NiFe11O18 [P1] / ML-r2SCAN+U / formation energy: -1.6 eV atom⁻¹
CoPdPt2 [R-3m] / ML-r2SCAN / shear modulus: 86 GPa
BaCuO2 [P4/mmm], at 300 K / ML-r2SCAN / κ_L (isotopically pure): 7 W m-1 K-1
a-SrO–Sc2O3–SiO2 (63.8 mol% SrO, 22.7 mol% Sc2O3, 13.5 mol% SiO2) / ML-r2SCAN (remark: a learned potential made the glass) / formation energy E_f: -3.3 eV atom⁻¹
CeHf3O8 [P-1], Y atom occupying a Ce lattice site / ML-DD-RSH-CAM (remark: further charges may be stable) / E(+1/0) - E_VBM: 1.0 eV
CaLaSe2 [P4/nmm] / ML-r2SCAN / predicted E_gap: 0.0 eV
TaCr15B16 [Cmme] / ML-r2SCAN / shear modulus: 232 GPa
TlBi2NaS4 [Cmc21], N atom occupying a S lattice site / ML-DD-RSH-CAM (remark: further charges may be stable) / E(0/−1) - E_VBM: 0.3 eV
CaGa4O7 [Pmn21] / ML-r2SCAN / shear modulus: 21 GPa
Ag2Cd2Ga2Te3Se3 [Cm], T/K = 300 / ML-r2SCAN+rVV10 / κ_L (isotopically pure): 0.9 W m-1 K-1
Tl(0001) on Y2Si2O7(110) (thortveitite structure) / ML-r2SCAN+rVV10 (remark: this method failed a lab check) / work of separation: 0.5 J/m^2
V2BiSe [R-3m] / ML-r2SCAN+rVV10 / formation energy: -0.4 eV atom⁻¹